Calculated results with some random noise added

According to approximate DFT-r2SCAN, vacancy-mediated fluorine diffusion on the oxygen sublattice in monoclinic ZrO₂ (charge state +3) (remark: The guest and the vacancy have formal charges of one sign, so they may repel, and be kept together only by the definition) has a migration barrier (within the (1 0 0) plane) of 0.95 eV. According to approximate DFT-r2SCAN, vacancy-mediated tantalum diffusion on the titanium sublattice in anatase TiO₂ (charge state -3) (remark: The r2SCAN search in 96 sites also met a path whose top is at only about 2.3 eV) has a migration barrier (along [1 0 0]) of 2.94 eV.